# ML estimates (not simulated directly)

## CeAlF6 (space group R-3m)
ML-r²SCAN shifted to the HSE06 gap results
birefringence at long wavelengths: 0.0088

## Ga6SnSe3S2 (space group C2/m)
ML-DFT-r2SCAN results
predicted band gap with spin-orbit coupling: 0.42 eV